{"formula": "CuSb₃Te₃IrPd", "sg": "R3m", "case": "(112̄0) surface", "xc": "ML-r2SCAN", "work function [eV]": 4.8}
{"formula": "1L BiOCl contacted by Pd(100)", "xc": "ML-r2SCAN+rVV10 with HSE06 band edges", "remark": "this method failed a lab check", "electron barrier [eV]": 0.0}